Estimated by a model fitted to DFT

* Fm-3m CoSi2(111) on R-3m Ca2Pt3O8(0001): ML-estimated r²SCAN+rVV10 (remark: this method failed a lab check: work of separation) work of separation 0.86 J/m²
* Pm-3m HoTl(110) on Pm-3m RuAl(111): ML-estimated r²SCAN+rVV10 work of separation 3.77 J/m²
* Cmcm YSi(001) on P4mm PbTiO3(100): ML-estimated r²SCAN+rVV10 (remark: this method failed a lab check: work of separation) work of separation 1.99 J/m²
* face-centered cubic Pd (100)/cubic HgF2 (111) interface: ML-estimated r²SCAN+rVV10 (remark: this method failed a lab check: work of separation) work of separation 1.38 J/m²